Estimates from a network trained on simulations for real and hypothetical materials:

Sc$_{7}$Al$_{3}$In$_{7}$C$_{2}$N$_{15}$ (P-1), N vacancy defect (Vac$_{N}$) by ML-HSE06 (remark: further charges may be stable) => ε(+/0) − E$_{v}$ 1.51 eV
Ti$_{2}$CrCN$_{2}$ (I4/mmm) by ML-r2SCAN => shear elastic modulus 196 GPa
K$_{4}$HBr$_{2}$I (P2/m) by ML-r2SCAN+rVV10 => effective hole mass 8.2 m_0
Nb$_{2}$CoO$_{4}$ (Fd-3m), Co_Nb + Nb_Co antisite pair, charge: 0 by ML-r2SCAN+U => formation energy of a close antisite pair 1.99 eV